According to ML-r²SCAN+rVV10, F-43m AlSb(100) on Cmc21 SrBi2Ta2O9(100) (remark: this method failed a lab check) has a work of separation of 2.18 J/m2. According to ML-r²SCAN+rVV10, an orthorhombic LaOS(110)/cubic NaI(100) junction, coincidence cell 2 (remark: this method failed a lab check) has a work of separation of 0.44 J/m2. At the ML-r²SCAN+rVV10 level, a monoclinic La2SiO5(010)/orthorhombic InVO4(010) junction (remark: this method failed a lab check) shows a work of separation of 1.21 J/m2. According to ML-r²SCAN+rVV10, a cubic TiN(100)/hexagonal InGaO3(0001) junction (remark: this method failed a lab check) has a work of separation of 1.69 J/m2. At the ML-r²SCAN+rVV10 level, R-3m KNdS2(10-14) on Fm-3m PbS(100) (remark: this method failed a lab check) shows a work of separation of 0.82 J/m2. At the ML-r²SCAN+rVV10 level, a hexagonal CdSe(10-10)/cubic SrTe(100) junction (remark: this method failed a lab check) shows a work of separation of 0.48 J/m2. According to ML-r²SCAN+rVV10, a cubic ZnS(110)/rhombohedral RbLaS2(10-14) junction (remark: this method failed a lab check) has a work of separation of 0.50 J/m2. According to ML-r²SCAN+rVV10, a cubic CdS(111)A/cubic SrTiO3(100) junction, coincidence cell 4 (remark: this method failed a lab check) has a work of separation of 0.85 J/m2.